CoRu34O2 in P-3m1 was studied in ML-r²SCAN, where its room-temperature resistivity equals 19.3 μΩ·cm.
V4SnC2 in Cmcm, orthorhombic was studied in ML-r²SCAN, where its room-temperature resistivity equals 66 μΩ·cm.
Within ML-PBEsol, NbNiAuZn in P4mm, tetragonal is found to have a room-temperature resistivity of 16.3 μΩ·cm.
Within ML-r²SCAN, BeSi3Mo6 in P4/nmm, tetragonal is found to have a room-temperature resistivity of 29.3 μΩ·cm.
Within ML-r²SCAN, La3Cu2Ge4 in C2/m, monoclinic is found to have a room-temperature resistivity of 69 μΩ·cm.
BaScSb2 in P21/c was studied in ML-r²SCAN, where its room-temperature resistivity equals 90 μΩ·cm.
MgMn2 in P63/mmc, hexagonal was studied in ML-r²SCAN, where its room-temperature resistivity equals 70 μΩ·cm.
Within ML-r²SCAN, YMgCu7PdPt2 in R-3m is found to have a room-temperature resistivity of 12.3 μΩ·cm.
Within ML-PBEsol + SOC, Re3Mo in P-3m1, trigonal is found to have a room-temperature resistivity of 15.8 μΩ·cm.
Pd5Cu2 in Imm2, orthorhombic was studied in ML-r²SCAN, where its room-temperature resistivity equals 12.9 μΩ·cm.
FeRu2Ir9 in P4/mmm, tetragonal was studied in ML-r²SCAN, where its room-temperature resistivity equals 19.0 μΩ·cm.
Within ML-r²SCAN, Pr3Nb4Sn4Ge4Mo5 in Cm, monoclinic is found to have a room-temperature resistivity of 113 μΩ·cm.
Within ML-r²SCAN, Ti8Mo2Mn in C2/m, monoclinic is found to have a room-temperature resistivity of 118 μΩ·cm.
Within ML-r²SCAN, PrAg2Ga3 in P-1, triclinic is found to have a room-temperature resistivity of 34.4 μΩ·cm.
Within ML-r²SCAN, Sr6La5Ga6Ge12 in P4/mbm, tetragonal is found to have a room-temperature resistivity of 137 μΩ·cm.
Within ML-r²SCAN, Cu6Ag3Pd26Au6 in R3, rhombohedral is found to have a room-temperature resistivity of 12.6 μΩ·cm.
Within ML-PBEsol, CsTa3S6 in P6322, hexagonal is found to have a room-temperature resistivity of 78 μΩ·cm.
Within ML-r²SCAN, Pt3CTe in I4/mmm is found to have a room-temperature resistivity of 24.6 μΩ·cm.
Within ML-r²SCAN, Ba3La2Cu3Sn3Pd7 in P63/mmc, hexagonal is found to have a room-temperature resistivity of 58 μΩ·cm.
Within ML-r²SCAN, Te2PdPtRhSe2 in Pmmn, orthorhombic is found to have a room-temperature resistivity of 61 μΩ·cm.
Within ML-r²SCAN, TaNi4Co5 in Immm, orthorhombic is found to have a room-temperature resistivity of 21.7 μΩ·cm.
Within ML-PBEsol + SOC, ZrPdAl in Amm2, orthorhombic is found to have a room-temperature resistivity of 113 μΩ·cm.
CeSiS in P4/nmm, tetragonal was studied in ML-PBEsol, where its room-temperature resistivity equals 30.0 μΩ·cm.
Within ML-PBEsol + SOC, CaAuSc in Imm2, orthorhombic is found to have a room-temperature resistivity of 67 μΩ·cm.
Within ML-r²SCAN, Ti2Zr3Ir4 in C2/m is found to have a room-temperature resistivity of 58 μΩ·cm.
Hf2Ti3Si2O in R3, rhombohedral was studied in ML-r²SCAN, where its room-temperature resistivity equals 57 μΩ·cm.
Y3Cu3Zn in C2/m, monoclinic was studied in ML-r²SCAN, where its room-temperature resistivity equals 74 μΩ·cm.
Within ML-r²SCAN, Ti6NbZn in I-43m, cubic is found to have a room-temperature resistivity of 162 μΩ·cm.
TaSn4Ru2Au2 in P1, triclinic was studied in ML-PBEsol, where its room-temperature resistivity equals 72 μΩ·cm.
Within ML-PBEsol, Sc4TaN5 in Immm, orthorhombic is found to have a room-temperature resistivity of 30.5 μΩ·cm.
Within ML-r²SCAN, ThWRe2N6 in Amm2, orthorhombic is found to have a room-temperature resistivity of 92 μΩ·cm.
Ca2Cu7Al3 in P2/m was studied in ML-r²SCAN, where its room-temperature resistivity equals 11.5 μΩ·cm.